# Estimates from a network trained on simulations for real and hypothetical materials (not calculations)

| Crystal | Theory | Remark | Result |
|---|---|---|---|
| rhombohedral CaSnO₃(011̄2)/cubic BaO(100) | ML-r²SCAN+rVV10 with HSE06 band edges | - | conduction band discontinuity ΔEc (positive if higher in CaSnO₃) 0.03 eV |
| orthorhombic ZnSb(100)/orthorhombic Gd₃NbO₇(111) | ML-r²SCAN+rVV10 with HSE06 band edges | 4f levels left out | conduction band discontinuity ΔEc (positive if higher in ZnSb) -0.55 eV |